formula & space group & theory & incompressibility [GPa] \\
\hline
Y2IrCu & P2_1/m & ML-r2SCAN meta-GGA & 93 \\
Y2Te3 & R3m & ML-r²SCAN+rVV10 & 25 \\